At the ML-r²SCAN level, amorphous C54P46 oxide (remark: a learned potential made the glass) shows a static relative permittivity of 5.21.
At the ML-r²SCAN level, Ti2Pd4Al3 (space group P-3m1) shows a formation energy per atom of -0.73 eV atom⁻¹.